Predictions of a model fitted to DFT for possibly hypothetical materials (not calculations).

PaGe<sub>3</sub> in I4/mmm, no. 139
functional: ML-r2SCAN
formation energy per atom: -0.34 eV atom⁻¹

Rb<sub>4</sub>PbO<sub>3</sub> in Pbca, no. 61, H in an interstitial position (H<sub>i</sub>)
functional: an ML model of the study of a defect (r2SCAN, against HSE06's band edges)
remark: further charges may be stable
defect formation energy E<sub>f</sub> (E<sub>F</sub> at midgap, most favorable chemical potentials): 0.85 eV

RuAl(110)/MgWO<sub>4</sub>(−111)
functional: ML-r2SCAN+rVV10 with HSE06 band edges
n-type barrier height: 0.91 eV

W(110)/TiO2-terminated SrTiO<sub>3</sub>(001)
functional: ML-r2SCAN+rVV10
remark: this method failed a lab check
interface separation energy: 2.30 J/m^2

amorphous SiO2/HfO2 with an oxide layer of 75% Pb and 25% Pm
functional: ML-r2SCAN
remark: a learned potential made the glass; this method failed a lab check; the HfO2 is largely crystalline
threshold-voltage change (ΔV<sub>TH</sub>): -0.829 V

Sm3O4F in Cm, (101) surface
functional: ML-r2SCAN
surface energy σ: 0.89 J/m^2

CrAsSe3 in P21/m
functional: ML-r2SCAN+rVV10
remark: without LO-TO splitting
highest phonon wavenumber at q = 0 (without LO–TO splitting): 294 cm-1

VF2 in R-3m
functional: ML-HSE06
estimated band gap: 3.82 eV

BaSrEu2F8 in P-3m1
functional: ML-r2SCAN
electron effective mass: 0.56 m_e

Lu<sub>3</sub>AsS<sub>3</sub> in I4<sub>1</sub>32, no. 214
functional: ML-r2SCAN
compression modulus: 63 GPa

In<sub>2</sub>CaMnO<sub>6</sub> in R-3, no. 148, neutral Ca vacancy (V<sub>Ca</sub>), Ca-rich
functional: ML-r2SCAN+U
energy of formation: 10.27 eV

RuSe<sub>2</sub>F<sub>2</sub> in P-1, no. 2, (010)-oriented surface, from the bulk band edges
functional: ML-r2SCAN+rVV10
IP: 5.56 eV